Estimates from a network trained on simulations for known or invented materials

| Formula | Symmetry | Case | Theory | Remark | Result |
|---|---|---|---|---|---|
| CsTiWO4(AsO4) | P3 | - | ML-r2SCAN | - | bulk elastic modulus 25.4 GPa |
| Rb4LaCe3S8 | R-3m | - | ML-r2SCAN | - | static εr 12.1 |
| Al0.6875Ga0.3125P/Al0.9375Ga0.0625As on Zn0.8125Cd0.1875S(110) | - | - | ML-HSE06 + SOC | this method failed a lab check | VBO (Al0.6875Ga0.3125P − Al0.9375Ga0.0625As) -0.55 eV |
| Ca23PrPaW7O48 | P-1 | - | ML-r2SCANh | 4f levels left out | predicted band gap Eg 4.08 eV |
| LuAtCl in bilayer form | - | - | ML-r2SCAN+rVV10 | this method failed a lab check | interlayer separation energy 0.210 J/m² |
| amorphous Ti89Zn11 oxide | - | - | ML-r2SCAN with HSE06's shift | a learned potential made the glass; this method failed a lab check | predicted optical band gap Eg from the Tauc plot 4.00 eV |
| LaMg2SiBiO8 | C2/m | neutral oxygen vacancy (V(O)), O-rich | ML-r2SCAN | - | energy of formation 1.54 eV |
| Ba26TmO26N | I4mm | selenium-for-nitrogen substitution (Se(N)) | ML-r2SCAN with HSE06 band edges | further charges may be stable; 4f levels left out | (+/0) charge transition level above the VBM 2.20 eV |
| Pm-3m SrHg(110) on Pm-3m BaZrO3(110), fit 2 | - | - | ML-r2SCAN+rVV10 with HSE06 band edges | this method failed a lab check | Schottky barrier to the conduction band 0.41 eV |
| PtBi2 on Ga2AsSb(110) | - | - | ML-r2SCAN | - | interfacial energy 0.61 J/m² |
| PtPo7O16 | C2 | (30-1) slab, from the bulk band edges | ML-r2SCAN | - | E_vac − E_VBM 5.65 eV |
| CaIn2Te | R-3m | - | ML-r2SCAN+rVV10 | - | rigidity modulus 16.8 GPa |